Estimated by a model fitted to DFT

According to surrogate HSE06, Nb at a site normally held by Ga adjacent to one Fe atom in an interstitial position in wurtzite GaN (space group P63mc) has a binding energy (positive if they attract) (between neutral defects) of 0.65 eV.
At the surrogate HSE06 level, the Ba_Ga-F_As pair in zinc-blende GaAs (space group F-43m) shows a stabilization energy of the pair in Ba_Ga(-1) + F_As(0) → Ba_Ga–F_As(-1) of 1.78 eV.
At the surrogate HSE06 level, the nearest-neighbour configuration of a single Re atom replacing Hf and the Co_i defect in monoclinic HfO2 shows a complex binding energy with E_F at the conduction band's bottom of 0.74 eV.
According to surrogate HSE06, the first-neighbour pair formed by Ta on the Zr sublattice and Ba at a site normally held by Zr in m-ZrO2 (remark: shallow levels aren't counted) has a transition level for +2/+1 relative to the VBM of 0.54 eV.
According to estimated HSE06, the Ag_Ge substitutional defect next to In occupying one Si site in SiGe, ordered as zinc blende (the real alloy is random) has a binding energy (positive if they attract) (Fermi level at the valence band's top) of 0.79 eV.
According to ML-estimated HSE06, diffusing W interstitials with charge +2 in Y3Al5O12 (space group Ia-3d) (garnet) has a migration barrier of 1.45 eV.
According to surrogate HSE06, S on O's site next to Y on Si's site in α-quartz SiO2 has a pair binding energy (S_O(0) + Y_Si(-1) → S_O–Y_Si(-1)) of 0.52 eV.
According to surrogate HSE06, Sb substituting for Al and one Mn atom in place of a host Al atom side by side in 2H-AlN has an association energy for Mn_Al(0) + Sb_Al(+2) → Mn_Al–Sb_Al(+2) of 0.15 eV.
At the surrogate HSE06 level, Si on Ga's site next to interstitial Co in beta-Ga2O3 (space group C2/m) (remark: shallow levels aren't counted) shows a +3/+2 level, VBM-referenced of 2.15 eV.
At the ML-predicted HSE06 level, the nearest-neighbour pair of a vacancy left by a missing Al atom and C substituting for O in α-Al2O3 (remark: shallow levels aren't counted) shows a (+5/+3) level measured from the valence band maximum of 1.12 eV.
According to surrogate HSE06, Br on O's site next to interstitial F in anatase TiO2 (remark: shallow levels aren't counted) has a ε(+3/+2) referenced to the valence band edge of 0.8 eV.
At the ML-predicted HSE06 level, an extra Li atom between lattice sites directly beside Se substituting for Si in diamond cubic Si (space group Fd-3m) shows a pair binding energy for a Fermi level at the conduction band's bottom of 0.54 eV.